amorphous Fe81P16Ga3 by ML-r²SCAN (remark: a learned potential made the glass; the modulus is about 15% above a fully relaxed glass's) -> modulus of elasticity 144 GPa
(10-3)-oriented Na3La3Si2SnS12 surface (No. 4), from the bulk band edges by ML-HSE06 -> VBM depth below vacuum 6.3 eV
(011)-oriented Ca2TaLaO6 surface (No. 62) by ML-r²SCAN -> E_surf 1.2 J/m2
amorphous Hf52Se28S20 by ML-r²SCAN+rVV10 (remark: a learned potential made the glass) -> mass density (ρ) 10.3 g/cm^3
Ca12SeZn22 (No. 147) by ML-HSE06 -> estimated band gap Eg 0.0 eV
CoIn on amorphous HfO2 by ML-r²SCAN (remark: a learned potential made the glass) -> rigid work of separation 0.5 J/m2
HgZn2Te2Se (No. 36) by ML-r²SCAN+rVV10 -> bulk modulus 53 GPa
Nb2Co3Cu15O10 (No. 6) by ML-r²SCAN+U+rVV10 -> formation energy from the elements -0.9 eV atom⁻¹